Estimated by a model fitted to DFT

formula & system & theory & remark & ε(-1/-2) referenced to the valence band edge [eV] \\
\hline
monoclinic HfO2 & Li on the Hf sublattice and the F interstitial on neighbouring sites & ML-predicted HSE06 & shallow levels aren't counted & 1.43 \\